About these data: all values are estimated by a machine-learned model of the named method and are neither calculated nor measured. Some random noise has been added.

In estimated r2SCAN, the relaxed film-substrate work of separation associated with a film of TiN(001) on MgO(110) (rock salt structure) with C at 0.44 monolayer coverage at the interface (remark: not checked against measurements) is 0.7 J/m².
Result for one Cr atom in place of a host Sn atom directly beside H at a site normally held by O in rutile SnO2, estimated HSE06 level, neutral-state binding energy: 0.3 eV.
For a system consisting of a complex of one N atom adsorbed on the sheet and an adsorbed C atom at nearest-neighbour separation in monolayer MoTe2, the estimated HSE06 pair binding strength (energy by which the neutral pair lies below its separate neutral constituents) is 1.17 eV.
The estimated HSE06 value of the neutral binding energy (referenced to the two isolated neutral defects, positive if pairing is favoured) for an extra C atom between lattice sites as a nearest neighbour of a single Pt atom replacing La in LaAlO3 (R-3c) is 3.8 eV.
The entry for a complex of the Pt interstitial and Pt at a site normally held by Ti at nearest-neighbour separation in rutile TiO2 records the estimated HSE06 binding energy (drop in energy from two distant neutral defects to one neutral pair) as 2.2 eV.
Estimated r2SCAN+rVV10 predicts the separation energy per unit area (after relaxation, impurity kept on the side that minimizes the energy) for Be(0001) on B-ended NbB2(0001) (aluminium diboride structure) with 1.4e15 S atoms per square centimetre where the two meet (remark: this method has passed no lab check, and failed one on pairs that react) to be 1.45 J/m2.
The estimated r2SCAN value of the bulk-to-interface segregation energy for one C atom in an interstitial position at the buried interface of Ta-covered Si(110) (remark: an idealized interface) is -2.6 eV.
In estimated r2SCAN, the dopant segregation energy associated with In occupying one Si site at an interface site in the amorphous Zn0.7Zr0.3O1.3/Si(001) stack (remark: an idealized interface; a learned potential made the glass) is about 0.1 eV.
Our estimated HSE06 estimate of the defect-pair binding energy (all species neutral, positive for attraction) for a complex of an interstitial F atom and Bi at a site normally held by N at nearest-neighbour separation in BN (F-43m) is 1.2 eV.
Turning to one N atom in place of a host Si atom at the boundary between SiGe(001) and a film of HfGe (remark: an idealized interface), the estimated r2SCAN segregation energy (dopant energy at the best interface site minus that inside the semiconductor) amounts to -3.66 eV.
With exchange and correlation described by estimated r2SCAN, the relaxed interfacial work of separation for Ni(111) on Hf-ended SrHfO3(010) (orthorhombic perovskite structure) with F at an areal density of 6.0 nm^-2 between them (remark: not checked against measurements) is 0.8 J/m².
The short answer is that the estimated r2SCAN segregation energy (minimum dopant energy over interface sites minus its energy within the semiconductor) for interstitial Co placed at the Pt-on-Ge(111) interface (remark: an idealized interface) is about -2.0 eV.
Density functional theory with estimated HSE06 puts the binding energy (drop in energy from two distant neutral defects to one neutral pair) for an extra Pt atom between lattice sites with substitutional S as its nearest neighbour in germanium at about 1.2 eV.
We consider the 1NN complex of the Mg-on-Be substitution with the Hf interstitial in wurtzite BeO (remark: all defects neutral), for which the estimated HSE06 binding energy is 0.8 eV.
The entry for the Ir(001)/RuB2(110) (ruthenium diboride structure) interface after the addition of a sheet density of 1.0e15 H atoms per cm² (remark: not checked against measurements) records the estimated r2SCAN relaxed work of adhesion as 2.5 J/m².
At the estimated HSE06 level, the pair dissociation energy (energy needed to split the neutral pair into isolated neutral defects) for the As_O substitutional defect next to Ge substituting for La in La2O3 (P-3m1) is 3.9 eV.
As for Ti2Pd3 on Si(001) with Cl at an interstitial site at the interface (remark: an idealized interface), the energy of segregation (dopant at the optimal interface site minus dopant in the semiconductor) with estimated r2SCAN comes out at about -2.4 eV.
